# Surrogate-model predictions for real and hypothetical materials (not simulated directly)

Task: estimate the ML-r2SCAN+rVV10 result for amorphous Sn46Zn35Si19 oxide (remark: a learned potential made the glass).
Answer: formation energy -1.94 eV atom⁻¹

Task: estimate the ML-r²SCAN result for amorphous Co0.69Fe0.2Al0.11 alloy (remark: a learned potential made the glass).
Answer: formation energy 0.00 eV atom⁻¹

Q: What does ML-r2SCAN+rVV10 give for a-Si0.79B0.09P0.07Zn0.05O1.94 (remark: a learned potential made the glass)?
A: The formation energy is -2.84 eV atom⁻¹.

Q: What does ML-r2SCAN+rVV10 give for a-Zn0.59In0.2Te0.12Sn0.09O1.31 (remark: a learned potential made the glass)?
A: The formation energy is -1.64 eV atom⁻¹.

Task: estimate the ML-r2SCAN+rVV10 result for amorphous Ta61Ti22Nb17 oxide (remark: a learned potential made the glass).
Answer: formation energy -3.04 eV atom⁻¹

Task: estimate the ML-r2SCAN+rVV10 result for a-Ti0.18Ga0.04Se0.78 (remark: a learned potential made the glass).
Answer: formation energy -0.44 eV atom⁻¹

Q: What does ML-r2SCAN+rVV10 give for a-Si0.68N0.26O0.06 (mass density 2.220 g cm⁻³) (remark: a learned potential made the glass)?
A: The formation energy is -0.51 eV atom⁻¹.

Task: estimate the ML-r²SCAN result for amorphous Pt0.44Ni0.36Hf0.15P0.05 alloy (remark: a learned potential made the glass).
Answer: formation energy -0.47 eV atom⁻¹

Task: estimate the ML-r2SCAN+rVV10 result for a-Ge0.08Se0.66S0.26 (remark: a learned potential made the glass).
Answer: formation energy 0.03 eV atom⁻¹

Task: estimate the ML-r²SCAN result for amorphous Au0.49Ti0.33Zr0.18 alloy (remark: a learned potential made the glass).
Answer: formation energy -0.38 eV atom⁻¹

Q: What does ML-r2SCAN+rVV10 give for a-Al0.12Si0.17P0.16N0.55 (mass density 2.512 g cm⁻³) (remark: a learned potential made the glass)?
A: The formation energy is -1.14 eV atom⁻¹.

Task: estimate the ML-r2SCAN+rVV10 result for a-La0.17Hf0.12Se0.71 (remark: a learned potential made the glass).
Answer: formation energy -1.30 eV atom⁻¹

Task: estimate the ML-r2SCAN+rVV10 result for a-In0.8La0.2O1.5 (remark: a learned potential made the glass).
Answer: formation energy -2.17 eV atom⁻¹

Q: What does ML-r2SCAN+rVV10 give for a-In0.35As0.16Se0.49 (remark: a learned potential made the glass)?
A: The formation energy is -0.42 eV atom⁻¹.

Task: estimate the ML-r2SCAN+rVV10 result for a-SiSrOxNy (Si:Sr = 81:19, O:N = 94:6) (remark: a learned potential made the glass).
Answer: formation energy -2.91 eV atom⁻¹

Q: What does ML-r2SCAN+rVV10 give for a-P0.66Ca0.34O1.99 (remark: a learned potential made the glass)?
A: The formation energy is -2.74 eV atom⁻¹.